Surrogate-model predictions

Crystal & Method & Remark & Interfacial work of separation [J m-2] \\
\hline
I41md NbAs(001) on Cmcm CaAg(010) & ML-predicted r2SCAN+rVV10 & - & 2.05 \\
I41md TaAs(103) on Pm-3m HfRu(100) & ML-predicted r2SCAN+rVV10 & - & 3.61 \\
P4/mmm CoPt(100) on Cmcm InBr(010) & ML-predicted r2SCAN+rVV10 & this method failed a lab check: work of separation & 1.21 \\
cubic Rb$_{2}$O(110) with a tetragonal Ti$_{2}$N(111) overlayer & ML-predicted r2SCAN+rVV10 & this method failed a lab check: work of separation & 1.35 \\
hexagonal Zr(10-10) with a C40 TaGe$_{2}$(10-11) overlayer & ML-predicted r2SCAN+rVV10 & - & 3.81 \\
monoclinic Pt$_{6}$Si$_{5}$(001) with an orthorhombic FeAl$_{6}$(100) overlayer & ML-predicted r2SCAN+rVV10 & - & 3.02 \\
cubic Sr$_{3}$SnO(100) with a fcc Ag(100) overlayer & ML-predicted r2SCAN+rVV10 & - & 1.43 \\
rhombohedral Zr$_{3}$O(0001) with a hexagonal SrPd$_{5}$(0001) overlayer & ML-predicted r2SCAN+rVV10 & - & 4.82 \\
α-AlAsO$_{4}$(0001) with a GaSe(0001) [P6$_{3}$/mmc] overlayer & ML-predicted r2SCAN+rVV10 & - & 0.33 \\
hexagonal CdSe(11-20) with a pyrochlore Ca$_{2}$Ta$_{2}$O$_{7}$(100) overlayer & ML-predicted r2SCAN+rVV10 & - & 0.73 \\
trigonal Ta$_{2}$C(0001) with a hexagonal Pd$_{2}$Si(0001) overlayer & ML-predicted r2SCAN+rVV10 & - & 4.73 \\
hexagonal Zn(10-10) with a cubic ScPt$_{3}$(100) overlayer & ML-predicted r2SCAN+rVV10 & - & 3.4 \\
CsCl-type TmTl(110) with a hexagonal Nb$_{2}$AlC(0001) overlayer & ML-predicted r2SCAN+rVV10 & - & 3.15 \\
Sr(111) deposited on scheelite-type CaMoO$_{4}$(112) & ML-predicted r2SCAN+rVV10 & this method failed a lab check: a work of adhesion's change between two substrates & 1.22 \\
rhombohedral BaTiF$_{6}$(10-10) with a fcc Ag(111) overlayer & ML-predicted r2SCAN+rVV10 & this method failed a lab check: work of separation & 0.27 \\
α-Cr$_{2}$O$_{3}$(0001) with a trigonal BaMg$_{2}$Bi$_{2}$(0001) overlayer & ML-predicted r2SCAN+rVV10 & - & 2.51 \\
hexagonal GaS(0001) with a tetragonal VNi$_{3}$(101) overlayer & ML-predicted r2SCAN+rVV10 & this method failed a lab check: work of separation & 1.57 \\
monoclinic TaON(100) with an orthorhombic TiSi(210) overlayer & ML-predicted r2SCAN+rVV10 & this method failed a lab check: work of separation & 1.79 \\
SiC(110) [F-43m] with an orthorhombic Nb$_{2}$B$_{3}$(010) overlayer & ML-predicted r2SCAN+rVV10 & this method failed a lab check: work of separation & 4.24 \\
Ru(0001) on B-ended ReB2(0001) (rhenium diboride structure) & ML-predicted r2SCAN+rVV10 & this method has passed no lab check, and failed one on pairs that react & 3.98 \\
tetragonal Dy$_{2}$O$_{2}$Te(101) with a hexagonal Zr(0001) overlayer & ML-predicted r2SCAN+rVV10 & this method failed a lab check: work of separation & 2.08 \\
tetragonal YSi$_{2}$(001) with a tetragonal Zr$_{3}$Te(110) overlayer & ML-predicted r2SCAN+rVV10 & - & 3.68 \\
cubic CoO(100) with a β-PbF$_{2}$(110) overlayer & ML-predicted r2SCAN+rVV10 & - & 0.84 \\
orthorhombic BaSiO$_{3}$(001) with a tetragonal Hf$_{2}$Ge(112) overlayer & ML-predicted r2SCAN+rVV10 & this method failed a lab check: work of separation & 1.7 \\
R-3m RbNdS2(10-14) on I-4 InPS4(100) & ML-predicted r2SCAN+rVV10 & - & 0.36 \\
Fd-3m NdPt2(110) on C2/c Ta6S(10-1) & ML-predicted r2SCAN+rVV10 & - & 3.75 \\
hexagonal PrBr$_{3}$(10-10) with a cubic Ge(111) overlayer & ML-predicted r2SCAN+rVV10 & - & 0.36 \\
fcc Rh(111) with a cubic Yb(111) overlayer & ML-predicted r2SCAN+rVV10 & - & 3.66 \\
F-43m SiC(110) on Pnma LaGaO3(100) & ML-predicted r2SCAN+rVV10 & - & 3.48 \\
Ni(001) deposited on scheelite-type CaMoO$_{4}$(112) & ML-predicted r2SCAN+rVV10 & this method failed a lab check: a work of adhesion's change between two substrates & 1.18 \\
rhombohedral RbSmS$_{2}$(0001) with a hexagonal CdSe(10-10) overlayer & ML-predicted r2SCAN+rVV10 & - & 0.29 \\
cubic HfB$_{12}$(100) with a fcc Cu(111) overlayer & ML-predicted r2SCAN+rVV10 & - & 3.32 \\